Estimates, from a fitted model

Columns: ML-estimated hardness H [HV]; ML-estimated polycrystalline bulk modulus [gigapascals]; ML-estimated mean atomic volume [Å³ per atom]
VMgNa₅Si₄ | 267 31.6 22.6
Zr₁.₂₇Nb₀.₇₃AlC | 599 150 15.88
AlSbTe₄ | 125 23.9 32.9
MnFeCoCuNi | 251 131 12.09
Er₄.₁₅RhMg₀.₈₅ | 271 63 25.9
CuFe₄Tl₂EuS₇ | 177 42.6 21.6
Zn₁.₈Cd₁.₂P₂ | 274 69 19.48
Tl₂HfSc₂O₆ | 517 105 14.47
Ta₁.₇Mn₁.₃ | 1120 206 15.06
Mo0.9Pt0.1 | 717 278 15.49
TaLuS₄ (No. 15) | 277 63 21.3
TaNMoIr | 986 343 12.62
YRbO₂ | 437 86 16.95
PdSbSe₀.₂Te₀.₈ | 435 84 22.8
Sb₃Cr | 325 71 23.6
Ti₀.₄₇Cr₀.₅₃B₂ | 2505 239 8.05